# Approximate values from a learned model for real and hypothetical materials (not first-principles results)

ML-DFT (r2SCAN) run on Ru4AuAl5 in P4/mmm finished: SOC-corrected formation energy = -0.68 eV atom⁻¹
ML-DFT (r2SCAN) run on Mg₂Hf₃Ag₂ in Cmmm, orthorhombic finished: absorptive part of the interband relative permittivity at 1.5 eV = 34.2
ML-DFT (r2SCAN) run on Hf4Sc7Ti4Ru5Pb6 in P3m1 finished: absorptive part of the interband relative permittivity at 0.5 eV = 40.1
ML-DFT (r2SCAN) run on MgScZr2N4 in Imma, neutral N vacancy, N-rich finished: formation energy of the unrelaxed defect = 4.71 eV